Approximate values from a learned model for possibly hypothetical materials:

Calculations on K7Na7Cd3Ge3Se14 (P-1) with ML-r2SCAN+rVV10 yield a hole mass of 4.4 m_e.

With an ML model of a calculation of effective masses (r2SCAN on HSE06's structure, without spin-orbit coupling), we obtain for BiIn3Se6 (P2_1/m) a mean hole mass of 1.13 mₑ.

With ML-r2SCAN+U, we obtain for CaCoF4 (Cmcm) a hole mass of 23.9 m_e.

Calculations on C7H5Cl5OTi (C2/c) with ML-r2SCAN+rVV10 yield a hole mass of 6.2 m_e.

Calculations on TiGe2S4N8 (Fmm2) with an ML model of a calculation of effective masses (r2SCAN on HSE06's structure, without spin-orbit coupling) yield a mean hole mass of 1.22 mₑ.

Calculations on CsIrO4 (I4_1/a) with ML-DFT-r2SCAN yield a hole mass of 28.7 m_e.

With ML-r2SCAN+rVV10, we obtain for O6H4CoN5 (Fddd) a hole mass of 5.6 m_e.

Calculations on C10H12O3 (P2_1) with ML-r2SCAN+rVV10 yield a hole mass of 9.3 m_e.

Calculations on Cs2Pt2S5 (Cmce) with ML-r2SCAN+rVV10 yield a hole mass of 2.64 m_e.

With ML-DFT-r2SCAN, we obtain for MgCdZn2S4 (Cm) a hole mass of 1.04 m_e.

Calculations on BiCuO4 (C2221) with ML-r2SCAN+U yield a hole mass of 3.04 m_e.

With ML-r2SCAN+rVV10, we obtain for Fr4ZnAs2 (R-3m) a hole mass of 1.35 m_e.

Calculations on NaHgTe (P6_3/mmc) with ML-DFT-r2SCAN yield a hole mass of 0.37 m_e.

Calculations on BiAlCrO6 (P4_2nm) with ML-DFT-r2SCAN yield a hole mass of 3.20 m_e.

Calculations on Rb2ScPuO6 (R3) with ML-DFT-r2SCAN yield a hole mass of 5.8 m_e.

With ML-r2SCAN+rVV10, we obtain for Mg2UAg3Cl12 (P6_3/mmc) a hole mass of 4.7 m_e.

Calculations on Bi3InS6 (Cmc21) with ML-r2SCAN+rVV10 yield a hole mass of 1.55 m_e.

Calculations on Cs2HfSeTe2 (C2/m) with ML-r2SCAN+rVV10 yield a hole mass of 1.13 m_e.

Calculations on Ba5As2IrSe3SO10 (P1) with ML-r2SCAN+rVV10 yield a hole mass of 6.9 m_e.

Calculations on Ag2HgSiSeS3 (Cm) with ML-r2SCAN+rVV10 yield a hole mass of 0.98 m_e.

With ML-r2SCAN+rVV10, we obtain for Rb2TcBr5F (I4mm) a hole mass of 2.17 m_e.

With ML-DFT-r2SCAN, we obtain for AgNa2NpO5 (R32) a hole mass of 4.0 m_e.

With ML-DFT-r2SCAN, we obtain for Ag2TiSe2Po (C2/m) a hole mass of 0.48 m_e.

With ML-r2SCAN+U+rVV10, we obtain for Rb3Ti2Br9 (P4_2nm) a hole mass of 7.4 m_e.

Calculations on SrSnSe2 (R-3m) with ML-r2SCAN+rVV10 yield a hole mass of 0.42 m_e.

With ML-DFT-r2SCAN, we obtain for RbNaPbF6 (P312) a hole mass of 28.0 m_e.

With ML-DFT-r2SCAN, we obtain for Ag2MgScF7 (Imm2) a hole mass of 18.3 m_e.

With ML-r2SCAN+rVV10, we obtain for KBiCuBr6 (C2) a hole mass of 7.5 m_e.

Calculations on Li2(NH3)8P3H3 (P2_1/m) with ML-r2SCAN+rVV10 yield a hole mass of 4.4 m_e.

Calculations on ScKSeS (R3m) with ML-DFT-r2SCAN yield a hole mass of 0.65 m_e.

With ML-r2SCAN+U, we obtain for Sr3In2(SeO3)6 (P-31m) a hole mass of 12.3 m_e.

With ML-r2SCAN+U, we obtain for MgMn5Sn(PO4)6 (P1) a hole mass of 9.1 m_e.